A fitted model's guesses for known or invented materials

Ba₁₁CaSb₈ (space group R-3) by ML-r²SCAN and r²SCAN+rVV10 -> electronic contribution to the dielectric constant 8.6
BaBi₂O₄ (space group Fd-3m) by ML-r2SCAN meta-GGA -> m_e* 0.85 mₑ
Nb₁₁Mo₆WO₄₈ (space group P1) by ML-HSE06 hybrid DFT -> estimated energy gap 0.61 eV
amorphous Ga36Sb16S48 by an ML model of a learned potential -> mass per unit volume 4.00 g/cm^3
Ca₃IrO₆ (space group R-3), temp. 300 K by ML-r2SCAN meta-GGA -> phonon thermal conductivity of the isotopically pure crystal 7.9 W/(m·K)
W3Si2O13 (space group R-3), neutral O vacancy, O-rich by ML-r²SCAN+U -> defect formation energy 4.06 eV
Ni21B6Sb2 (space group Fm-3m), (111) surface by ML-RPBE -> RPBE-calculated oxygen adsorption energy ΔE_O* 0.32 eV
CsSr₆B₂Ir₄ (space group Cm) by ML-r2SCAN meta-GGA -> average linear thermal expansion coefficient at 300 K 14.7 10⁻⁶/K
La2PtZn4Ge3 (space group P-4m2) by ML-r2SCAN meta-GGA -> formation energy from the elements -0.64 eV/atom
BaMg₂P₂ (space group P-3m1), pair of Ba_Mg and Mg_Ba antisite defects, charge: 0 by ML-r²SCAN+rVV10 -> swap energy ΔE_swap for two nearby atoms 3.39 eV
AlN(10-10) with a ZrMo₂ overlayer by ML-r2SCAN meta-GGA -> interfacial energy 2.07 J/m2
HfTiP2O6 (space group R3) by ML-r²SCAN+U -> shear elastic modulus 26.9 GPa
Sc₅TiO₅ (space group C2/m) by ML-r2SCAN meta-GGA -> electrical resistivity at 300 K 63 micro-ohm cm
Sc₂Mg₂O₅ (space group P4₂/m) by ML-r2SCAN meta-GGA -> average linear thermal expansion coefficient at 300 K 8.4 10⁻⁶/K
(03-32)-oriented SrCaGe₄S₁₀ surface (space group P321), from the bulk band edges by ML-HSE06 hybrid DFT -> VBM depth below vacuum 7.01 eV
LaFe₈Al₄ (space group Pmma) by ML-r2SCAN meta-GGA -> unscreened plasma frequency 3.11 eV
Sr0.5Pb0.5TiO3/SrSnO3 on SrTiO3(001) by an ML model of a dielectric-dependent hybrid+SOC (remark: this method failed a lab check) -> conduction band offset (SrSnO₃ relative to Sr₀.₅Pb₀.₅TiO₃) 0.32 eV
MoZn3 (space group C2/m), (001) surface by ML-r2SCAN meta-GGA -> E_vac − E_F 4.41 eV
La2Sn2Hg3As4Br2O17 (space group P-1), (001) surface by ML-BEEF-vdW, on RPBE's structures -> E_ads of CO (BEEF-vdW) -0.21 eV
a-As₁₅Se₅₂Te₃₃ by an ML model of a learned potential -> mass per unit volume 4.82 g/cm^3
Al₀.₆₂₅Ga₀.₃₇₅P₀.₆₂₅Sb₀.₃₇₅/InₓGa₁₋ₓAs (x = 0.125) heterostructure, pseudomorphic on InP(001) by ML-HSE06+SOC (remark: this method failed a lab check) -> valence band offset (Al₀.₆₂₅Ga₀.₃₇₅P₀.₆₂₅Sb₀.₃₇₅ relative to In₀.₁₂₅Ga₀.₈₇₅As) -0.10 eV
BiCu₂SbSe₄ (space group Pmn2₁) by ML-r2SCAN meta-GGA -> average lattice thermal conductivity κ_L at 300 K without isotope scattering (Boltzmann transport equation, r2SCAN) 1.09 W/(m·K)
a-Si₀.₆₂Ge₀.₃₈O₂ by ML-r²SCAN+rVV10 (remark: a learned potential made the glass) -> density (d) 2.76 g/cm^3
MgTe/InSb heterostructure, pseudomorphic on MgTe(001) by ML-HSE06+SOC (remark: this method failed a lab check) -> valence band offset (MgTe relative to InSb) -1.52 eV
Au (space group P63/mmc), dilute Sn solute by ML-r2SCAN meta-GGA -> solution energy relative to the elemental solute 0.08 eV
(100)-oriented ZrNi₃Si surface (space group Pm-3m) by an ML model of the study of adsorption in HSE06 (starting from r²SCAN's structures) -> CO adsorption energy (HSE06) -2.15 eV
LiTbO2 (space group R-3m) by ML-r²SCANh (remark: without LO-TO splitting) -> highest phonon wavenumber at q = 0 (without LO–TO splitting) 562 cm^-1
β-Ga₂O₃(100) with a TiC overlayer by ML-r²SCAN with HSE06 band edges (remark: this method failed a lab check) -> electron injection barrier -0.01 eV
TiAl(101)/PtSi(210) interface by ML-r²SCAN+rVV10 (remark: this method failed a lab check) -> ideal work of separation 3.10 J/m2
ZrGa8C7 (space group R-3m) by ML-r2SCAN meta-GGA -> formation energy from the elements 0.10 eV/atom
Si0.90625Ge0.09375/Si0.5625Ge0.3125Sn0.125 on Si0.125Ge0.875(110) by ML-HSE06+SOC (remark: this method failed a lab check) -> conduction band offset (Si₀.₅₆₂₅Ge₀.₃₁₂₅Sn₀.₁₂₅ relative to Si₀.₉₀₆₂₅Ge₀.₀₉₃₇₅) 0.21 eV
Mg₃Ca₃SiS₈ (space group P1), temp. 300 K by ML-r²SCAN+rVV10 -> phonon thermal conductivity of the isotopically pure crystal 1.91 W/(m·K)